# A fitted model's guesses for real and hypothetical materials (not calculations)

With ML-r2SCAN+rVV10, we obtain for hexagonal SrPd5 (10-10) on top of cubic TaN (100) (remark: this method failed a lab check) a work of separation of 2.89 J m⁻². With ML-r2SCAN+U, we obtain for monoclinic Ni3Cu2Cd2Zn4NaS18 [P2_1/c] an effective mass of a hole (m*_h) of 2.61 m_0. Calculations on orthorhombic RaOHBr [Pnma] with ML-r2SCAN yield an effective mass of a hole (m*_h) of 3.18 m_0. With ML-r2SCAN+rVV10, we obtain for amorphous Ge30Se45Te25 (remark: a learned potential made the glass) a ρ of 4.62 g/cm^3. Calculations on triclinic K2ZnCr4O14·2H2O [P-1] with ML-r2SCAN yield a static dielectric constant of 6.36. With ML-r2SCAN+rVV10, we obtain for cubic AlP (110) on top of cubic Gd2O3 (110) (remark: this method failed a lab check) a work of separation of 1.99 J m⁻². With ML-r2SCAN, we obtain for rhombohedral W2SnCa4O12 [R-3] an optical permittivity ε_opt of 4.26. With ML-r2SCAN+rVV10, we obtain for amorphous SiAlZrOx (Si:Al:Zr = 47:39:14) (remark: a learned potential made the glass) an energy of formation ΔE_f of -3.12 eV atom⁻¹. With ML-r2SCAN+rVV10 on a learned potential's paths, we obtain for diffusion of interstitial cesium in monoclinic ULi2Cs2Se4 [C2/m] (ion charge: 1, path: the easiest) a migration energy of 0.25 eV. With ML-r2SCAN+D3, we obtain for amorphous Ga–Ge–Te–S (14 at.% Ga, 5 at.% Ge, 27 at.% Te and 54 at.% S) (remark: a learned potential made the glass) a per-atom formation energy of -0.22 eV atom⁻¹. With ML-r2SCAN+rVV10, we obtain for rhombohedral In5Cd3Mg3Sr [R3] a modulus of elasticity in shear of 16.2 GPa. With ML-r2SCAN, we obtain for the Ag host with La solute at T = 550 K a grain boundary segregation free energy of -0.94 eV. Calculations on a trigonal BeF2 (10-10)/cubic Si (100) heterostructure with ML-r2SCAN+rVV10 with HSE06 band edges yield a valence-band edge of BeF2 above that of Si of -6.93 eV. Calculations on orthorhombic Pd2SnFe3(103) surface [Pmmm] with ML-r2SCAN yield a work function of 4.48 eV. With ML-RPBE, we obtain for the (106) surface of TaAuZn2 [P4mm] a RPBE adsorption energy of O of -1.63 eV. With ML-r2SCAN, we obtain for a neutral Hf vacancy in HfIn [Cmcm] (Hf-rich) a formation enthalpy of 1.75 eV. Calculations on a neutral Al vacancy in CuAl3 [P63/mmc] (Al-rich) with ML-r2SCAN yield a formation enthalpy of 0.23 eV. Calculations on the Pt3Sn (111)/NiGe (210) interface with ML-r2SCAN+rVV10 (remark: this method failed a lab check) yield a work of separation of 2.63 J m⁻². Calculations on Ti2Ga3 on c-BN(110) with ML-r2SCAN with HSE06 band edges (remark: this method failed a lab check) yield an n-type Schottky barrier of 3.08 eV. Calculations on the (100) surface of In2SiS3 [P-1] (from the bulk band edges) with ML-r2SCAN+rVV10 yield an IP of 4.88 eV. With ML-HSE06+SOC, we obtain for the In0.1875Al0.5Ga0.3125N/AlGaN (25% Al) heterojunction, (0001) orientation, at the in-plane lattice constant of ZnO (remark: this method failed a lab check) a conduction-band edge of Al0.25Ga0.75N above that of In0.1875Al0.5Ga0.3125N of 0.20 eV. With ML-r2SCAN+rVV10, we obtain for the TiTe2/1L-PdSe2 contact an unrelaxed work of adhesion of 0.27 J m⁻². Calculations on tetragonal MnLi3O3 [P4_2/mnm] with ML-HSE06 yield a predicted E_g of 3.91 eV. Calculations on a dilute Sc solute in Pt [Fm-3m] with ML-r2SCAN yield an impurity solution energy relative to its pure element of -4.37 eV.